Rough figures, taken from calculations and perturbed at random

monoclinic zirconium dioxide, As$_\text{i}$ migration, +5 charge state | approximate r2SCAN meta-GGA | [1 0 1] migration barrier 2.87 eV
rutile titania, Si$_\text{i}$ migration, +4 charge state | approximate HSE06 hybrid DFT | [0 0 1] migration barrier 0.33 eV